Estimated by a model fitted to DFT

Within ML-estimated r²SCAN+rVV10, a film of RbHoO2(0001) [R-3m] on SrGa2Te4(110) [Cccm] is found to have an ideal work of separation of 0.58 J m-2.
a film of palladium tetrafluoride (100) [Fdd2] on niobium pentoxide (100) [C2/c] was studied in ML-estimated r²SCAN+rVV10, where its ideal work of separation equals 0.91 J m-2.